PbTiO₃(110) (Pm-3m) covered by Zr₂N₂S(10-10) (P6₃/mmc) by ML-r2SCAN+rVV10 with HSE06 band edges → conduction band offset ΔEc (positive if lower in PbTiO₃) 0.37 eV
Hf4 Se5 Te15 Zr6 (P4/mmm, #123) by ML-r2SCAN+rVV10 → ε″ (interband, 0.75 eV) 3.33
Ga4 Rh2 Sr1 Zr1 (Amm2, #38) by ML-r²SCAN → elastic stiffness C13 61 GPa
H6 Sr1 Ti1 (P2/c, #13) by ML-r²SCAN → r2SCAN band gap before spin-orbit correction 2.26 eV
Co2 Fe1 Ir2 Mn1 Zn2 (P-4m2, #115) by ML-r²SCAN → bulk modulus 191 GPa
Ga1 Hf1 Pd1 Rh1 (I-4m2, #119) by ML-r²SCAN → √⟨v_F²⟩ 3.81 ×10⁵ m/s
Dy1 Mn12 (I-4m2, #119) by ML-r²SCAN → ε″ (interband, 1 eV) 33.3
As1 F3 Fe1 H2 O4 Rb1 (C2/c, #15) by ML-r²SCAN → mass per unit volume 3.52 g/cm^3
Ba1 Ca2 Gd6 O12 (P-6, #174) by ML-r²SCAN → Pugh ratio (K/G) 2.10
Ti4VGa3 (I4/mmm) by ML-r²SCAN → volume-normalised absorption cross-section of a small spherical particle in water over 700–1350 nm 3.52 μm²/μm³
Cu4 Ge2 Pt3 (Fmmm, #69) by ML-r²SCAN → spin polarization P at the Fermi energy 1 %
Ca1 H2 Mo1 O2 S2 (P-3m1, #164) by ML-r2SCAN+rVV10 → tensile modulus 62 GPa
Ag17 Cu2 Pt1 Sc1 (P-3m1, #164) by ML-r²SCAN → mass per unit volume 10.3 g/cm^3
Ba1 Ca1 O6 Sn2 (P2₁/m, #11), Zn_O defect, optimal growth conditions for forming the defect by ML-r2SCAN with HSE06 band edges (remark: further charges may be stable) → ΔEf(q = 0) with the Fermi energy at the VBM 3.79 eV
Ag1 Cu4 Sc1 (F-43m, #216) by ML-r²SCAN → bulk modulus 132 GPa
Ge1 P2 Pd4 Sr1 (P4/mmm, #123) by ML-r²SCAN → Fermi-level DOS including spin-orbit effects 0.415 per eV per atom